# Values estimated by a neural network (not calculations)

When BaSr3Fe [I4mm] is calculated with ML-r2SCAN+rVV10, the hydrostatic bulk modulus is 15 GPa.
We ran ML-r2SCAN + SOC on BaLa2WO7 [P21/c] and found that its conduction spin splitting is 0.0 meV.
We ran ML-DFT (r2SCAN) on Nb2La2GeSb [R-3] and found that its vibrational free energy (1000 K) is -450 meV/atom.
When Sr6Ti2Zn9Au [Cccm] is calculated with ML-DFT (r2SCAN), the permittivity at 633 nm (ε2) is 15.6.